crystal & theory & remark & electron Schottky barrier [eV] \\
\hline
CaMg$_{2}$Bi$_{2}$ (0001) (P$\bar{3}$m1) contacted by Co$_{2}$Si (001) (Pnma) & ML-r²SCAN+rVV10 with HSE06 band edges & this method failed a lab check & 0.60 \\
MgO$_{2}$H$_{2}$ (0001) (P$\bar{3}$m1) contacted by PtIn$_{2}$ (111) (Fm$\bar{3}$m), lattice match 2 & ML-r²SCAN+rVV10 with HSE06 band edges & this method failed a lab check & 3.85 \\
InAsO$_{4}$ (10$\bar{1}$2) (P3$_{1}$21) contacted by Ta$_{5}$Si$_{3}$ (110) (I4/mcm), lattice match 2 & ML-r²SCAN+rVV10 with HSE06 band edges & this method failed a lab check & 0.08 \\
I4/m Nb5Te4(100) on F-43m AlSb(110) & ML-r²SCAN+rVV10 with HSE06 band edges & this method failed a lab check & 0.98 \\
RbIO$_{3}$ (11$\bar{2}$0) (R3m) contacted by Mo$_{3}$Ga (110) (Pm$\bar{3}$n) & ML-r²SCAN+rVV10 with HSE06 band edges & this method failed a lab check & 1.27 \\
Ba$_{4}$Ta$_{2}$O$_{9}$ (0001) (P6$_{3}$/m) contacted by Cu (100) (Fm$\bar{3}$m) & ML-r²SCAN+rVV10 with HSE06 band edges & this method failed a lab check & 4.64 \\
Zn$_{2}$PN$_{3}$ (100) (Cmc2$_{1}$) contacted by HoTl (110) (Pm$\bar{3}$m) & ML-r²SCAN+rVV10 with HSE06 band edges & this method failed a lab check; 4f levels left out & 1.89 \\
SiC$_{2}$N$_{4}$ (110) (Pn$\bar{3}$m) contacted by Al (111) (Fm$\bar{3}$m), lattice match 2 & ML-r²SCAN+rVV10 with HSE06 band edges & this method failed a lab check & 2.72 \\
Cu$_{2}$CdGeTe$_{4}$ (001) (I$\bar{4}$2m) contacted by Ta$_{3}$AlC$_{2}$ (0001) (P6$_{3}$/mmc) & ML-r²SCAN+rVV10 with HSE06 band edges & this method failed a lab check & 0.29 \\
SrHCl (001) (P4/nmm) contacted by Ta$_{2}$Se (001) (P4/nmm) & ML-r²SCAN+rVV10 with HSE06 band edges & this method failed a lab check & 1.98 \\
Fm-3m Cu(100) on Fm-3m CrN(100) & ML-r²SCAN+rVV10 with HSE06 band edges & this method failed a lab check & 0.42 \\
P4/mmm TiAl(110) on P63/mmc BaNiO3(11-20) & ML-r²SCAN+rVV10 with HSE06 band edges & this method failed a lab check & 0.42 \\
Cu$_{2}$ZnSnS$_{4}$ (100) (I$\bar{4}$) contacted by Cu (100) (Fm$\bar{3}$m) & ML-r²SCAN+rVV10 with HSE06 band edges & this method failed a lab check & 0.66 \\
MoSe$_{2}$ (0001) (P6$_{3}$/mmc) contacted by Ir (110) (Fm$\bar{3}$m) & ML-r²SCAN+rVV10 with HSE06 band edges & this method failed a lab check & 0.61 \\
Te (10$\bar{1}$0) (P3$_{1}$21) contacted by Bi$_{4}$Se$_{3}$ (0001) (R$\bar{3}$m) & ML-r²SCAN+rVV10 with HSE06 band edges & this method failed a lab check & 0.25 \\
CaO (100) (Fm$\bar{3}$m) contacted by MnPd (110) (P4/mmm), lattice match 2 & ML-r²SCAN+rVV10 with HSE06 band edges & this method failed a lab check & 2.34 \\
Pnma Ir2Si(100) on I4/m Ba2CaWO6(101) & ML-r²SCAN+rVV10 with HSE06 band edges & this method failed a lab check & 1.28 \\
As$_{2}$SO$_{6}$ (001) (P2$_{1}$2$_{1}$2) contacted by VN (100) (Fm$\bar{3}$m) & ML-r²SCAN+rVV10 with HSE06 band edges & this method failed a lab check & 1.64 \\
Si (100) (Fd$\bar{3}$m) contacted by Nb$_{5}$N$_{6}$ (10$\bar{1}$0) (P6$_{3}$/mcm) & ML-r²SCAN+rVV10 with HSE06 band edges & this method failed a lab check & 0.56 \\
LaSb$_{5}$O$_{12}$ (10$\bar{1}$4) (R$\bar{3}$m) contacted by MoP (0001) (P$\bar{6}$m2) & ML-r²SCAN+rVV10 with HSE06 band edges & this method failed a lab check & 1.33 \\
MoSe$_{2}$ (0001) (P6$_{3}$/mmc) contacted by NbN (10$\bar{1}$0) (P$\bar{6}$m2) & ML-r²SCAN+rVV10 with HSE06 band edges & this method failed a lab check & 1.29 \\
FeAs$_{2}$ (101) (Pnnm) contacted by Y$_{3}$Ge$_{4}$ (001) (Cmcm) & ML-r²SCAN+rVV10 with HSE06 band edges & this method failed a lab check & 0.72 \\
CdSe (110) (F$\bar{4}$3m) contacted by ZrMo$_{2}$ (110) (Fd$\bar{3}$m) & ML-r²SCAN+rVV10 with HSE06 band edges & this method failed a lab check & -0.26 \\
SnO$_{2}$ (101) (P4$_{2}$/mnm) contacted by ErSb (100) (Fm$\bar{3}$m), lattice match 2 & ML-r²SCAN+rVV10 with HSE06 band edges & this method failed a lab check; 4f levels left out & -0.22 \\
C2 Ni5Ge3(001) on P-4m2 HgCdTe2(100) [zincblende (110)] & ML-r²SCAN+rVV10 with HSE06 band edges & this method failed a lab check & -0.23 \\
YCrO$_{3}$ (100) (Pnma) contacted by YbIn (110) (Pm$\bar{3}$m) & ML-r²SCAN+rVV10 with HSE06 band edges & this method failed a lab check & 1.57 \\
Te (10$\bar{1}$0) (P3$_{1}$21) contacted by IrSi (010) (Pnma) & ML-r²SCAN+rVV10 with HSE06 band edges & this method failed a lab check & 0.32 \\
I4/mmm Mn2Au(001) on Cmcm MgTi2O5(001) & ML-r²SCAN+rVV10 with HSE06 band edges & this method failed a lab check & 0.56 \\
Pm-3m TiRe(110) on P-31m CdAs2O6(10-10) & ML-r²SCAN+rVV10 with HSE06 band edges & this method failed a lab check & 0.22 \\
K$_{2}$S (111) (Fm$\bar{3}$m) contacted by Tc (0001) (P6$_{3}$/mmc) & ML-r²SCAN+rVV10 with HSE06 band edges & this method failed a lab check & 0.42 \\
Im-3m Mo(100) on P63/mmc InSe(0001), fit 2 & ML-r²SCAN+rVV10 with HSE06 band edges & this method failed a lab check & 0.70 \\
CrN (100) (Fm$\bar{3}$m) contacted by Ni$_{3}$N (0001) (P6$_{3}$22) & ML-r²SCAN+rVV10 with HSE06 band edges & this method failed a lab check & 0.41 \\